Estimates from a network trained on simulations for materials that may not exist (not calculations).

Ga<sub>2</sub>GeTe (space group No. 122), gallium vacancy, in the growth that favours it most
functional: ML-r²SCAN+rVV10 with HSE06 band edges
remark: further charges may be stable
formation energy with Fermi level in mid gap: 1.7 eV

BeBr2 (space group Ibam), Te on Br's site, in the growth that favours it most
functional: ML-r²SCAN+rVV10 with HSE06 band edges
remark: further charges may be stable
formation energy with Fermi level in mid gap: 1.3 eV

GeS2 (space group P21/c), Nb on Ge's site
functional: an ML model of the study of a defect (r²SCAN+rVV10, against HSE06's band edges)
remark: further charges may be stable
defect's formation energy in mid-gap, under the growth that favours it: 1.7 eV

TiBeAsP (space group No. 9), phosphorus-on-arsenic antisite, in the growth that favours it most
functional: ML-r²SCAN with HSE06 band edges
remark: further charges may be stable
formation energy with Fermi level in mid gap: 0.0 eV

CaB<sub>4</sub>S<sub>7</sub> (space group No. 31), iodine at the sulfur position, in the growth that favours it most
functional: ML-r²SCAN with HSE06 band edges
remark: further charges may be stable
formation energy with Fermi level in mid gap: 3.0 eV

Y<sub>2</sub>Ge<sub>2</sub>O<sub>7</sub> (space group No. 227), tin at the yttrium position, in the growth that favours it most
functional: ML-r²SCAN with HSE06 band edges
remark: further charges may be stable
formation energy with Fermi level in mid gap: 0.7 eV

Cd4TeSe2S (space group I-42m), Li on Cd's site, in the growth that favours it most
functional: ML-r²SCAN+rVV10 with HSE06 band edges
remark: further charges may be stable
formation energy with Fermi level in mid gap: 0.5 eV

Al<sub>4</sub>MgS<sub>7</sub> (space group No. 216), germanium at the sulfur position
functional: an ML model of the study of a defect (r²SCAN+rVV10, against HSE06's band edges)
remark: further charges may be stable
defect's formation energy in mid-gap, under the growth that favours it: 2.1 eV

CsC<sub>6</sub>O<sub>3</sub>NH<sub>4</sub> (space group No. 14), nitrogen-on-cesium antisite, in the growth that favours it most
functional: ML-r²SCAN with HSE06 band edges
remark: further charges may be stable
formation energy with Fermi level in mid gap: 3.1 eV

PtP<sub>2</sub>O<sub>6</sub> (space group No. 53), zinc at the oxygen position, in the growth that favours it most
functional: ML-r²SCAN with HSE06 band edges
remark: further charges may be stable
formation energy with Fermi level in mid gap: 4.6 eV

Sr<sub>5</sub>P<sub>8</sub> (space group No. 12), oxygen at the phosphorus position, in the growth that favours it most
functional: ML-r²SCAN+rVV10 with HSE06 band edges
remark: further charges may be stable
formation energy with Fermi level in mid gap: 1.4 eV

SiS<sub>2</sub> (space group No. 122), phosphorus at the sulfur position, in the growth that favours it most
functional: ML-r²SCAN+rVV10 with HSE06 band edges
remark: further charges may be stable
formation energy with Fermi level in mid gap: 1.2 eV

AlScSr<sub>2</sub>S<sub>5</sub> (space group No. 36), aluminum vacancy, in the growth that favours it most
functional: ML-r²SCAN with HSE06 band edges
remark: further charges may be stable
formation energy with Fermi level in mid gap: 1.3 eV

ZrHf<sub>3</sub>O<sub>8</sub> (space group No. 121), nitrogen at the oxygen position, in the growth that favours it most
functional: ML-r²SCAN with HSE06 band edges
remark: further charges may be stable
formation energy with Fermi level in mid gap: 1.1 eV

UNa<sub>5</sub>Se<sub>5</sub> (space group No. 12), nitrogen at the selenium position, in the growth that favours it most
functional: ML-r²SCAN+rVV10 with HSE06 band edges
remark: further charges may be stable
formation energy with Fermi level in mid gap: 2.6 eV

Tm<sub>2</sub>GeTe<sub>4</sub> (space group No. 227), fluorine at the tellurium position, in the growth that favours it most
functional: ML-r²SCAN+rVV10 with HSE06 band edges
remark: further charges may be stable
formation energy with Fermi level in mid gap: 1.8 eV

AlGa<sub>2</sub>P<sub>3</sub> (space group No. 36), phosphorus-on-gallium antisite, in the growth that favours it most
functional: ML-r²SCAN+rVV10 with HSE06 band edges
remark: further charges may be stable
formation energy with Fermi level in mid gap: 1.9 eV

Bi<sub>2</sub>S<sub>3</sub> (space group No. 62), copper interstitial, in the growth that favours it most
functional: ML-r²SCAN+rVV10 with HSE06 band edges
remark: further charges may be stable
formation energy with Fermi level in mid gap: -0.1 eV

ZrPbSiO<sub>5</sub> (space group No. 15), aluminum at the silicon position, in the growth that favours it most
functional: ML-r²SCAN with HSE06 band edges
remark: further charges may be stable
formation energy with Fermi level in mid gap: -0.2 eV

YF<sub>3</sub> (space group No. 176), oxygen at the fluorine position, in the growth that favours it most
functional: ML-r²SCAN with HSE06 band edges
remark: further charges may be stable
formation energy with Fermi level in mid gap: 0.8 eV

FeMnGdO<sub>5</sub> (space group No. 55), lead at the gadolinium position
functional: an ML model of the study of a defect (r²SCAN, against HSE06's band edges, with one trapped carrier's self-interaction removed)
remark: further charges may be stable
defect's formation energy in mid-gap, under the growth that favours it: 1.0 eV

MgTe (space group No. 186), antimony at the tellurium position
functional: an ML model of the study of a defect (r²SCAN, against HSE06's band edges)
remark: further charges may be stable
defect's formation energy in mid-gap, under the growth that favours it: 0.8 eV

AlGaSb<sub>2</sub> (space group No. 160), sodium at the gallium position, in the growth that favours it most
functional: ML-r²SCAN+rVV10 with HSE06 band edges
remark: further charges may be stable
formation energy with Fermi level in mid gap: 2.0 eV

B<sub>5</sub>O<sub>3</sub>N<sub>3</sub> (space group No. 189), aluminum at the boron position, in the growth that favours it most
functional: ML-r²SCAN with HSE06 band edges
remark: further charges may be stable
formation energy with Fermi level in mid gap: 2.4 eV

Cu2HgSiTe2S2 (space group C2), interstitial H
functional: an ML model of the study of a defect (r²SCAN, against HSE06's band edges)
remark: further charges may be stable
defect's formation energy in mid-gap, under the growth that favours it: 1.5 eV

ZrY<sub>2</sub>CaO<sub>6</sub> (space group No. 146), lanthanum at the calcium position, in the growth that favours it most
functional: ML-r²SCAN with HSE06 band edges
remark: further charges may be stable
formation energy with Fermi level in mid gap: -1.0 eV

HgMgLi<sub>2</sub>P<sub>2</sub> (space group No. 122), interstitial phosphorus, in the growth that favours it most
functional: ML-r²SCAN with HSE06 band edges
remark: further charges may be stable
formation energy with Fermi level in mid gap: 2.5 eV

Ba<sub>3</sub>P<sub>2</sub>Se<sub>8</sub> (space group No. 14), lithium interstitial, in the growth that favours it most
functional: ML-r²SCAN+rVV10 with HSE06 band edges
remark: further charges may be stable
formation energy with Fermi level in mid gap: 0.7 eV

SnMgCa<sub>3</sub>Te<sub>5</sub> (space group No. 160), hydrogen interstitial
functional: an ML model of the study of a defect (r²SCAN, against HSE06's band edges)
remark: further charges may be stable
defect's formation energy in mid-gap, under the growth that favours it: 1.4 eV

RbBSe3 (space group P21/c), Sb on Se's site, in the growth that favours it most
functional: ML-r²SCAN+rVV10 with HSE06 band edges
remark: further charges may be stable
formation energy with Fermi level in mid gap: 1.2 eV

Sn<sub>2</sub>Ag<sub>3</sub>Ge<sub>3</sub>P<sub>6</sub> (space group No. 217), oxygen interstitial
functional: an ML model of the study of a defect (r²SCAN, against HSE06's band edges)
remark: further charges may be stable
defect's formation energy in mid-gap, under the growth that favours it: 1.4 eV

Ni2MoO6 (space group Pbcn), Ni vacancy, in the growth that favours it most
functional: ML-r²SCAN with HSE06 band edges
remark: further charges may be stable
formation energy with Fermi level in mid gap: 3.1 eV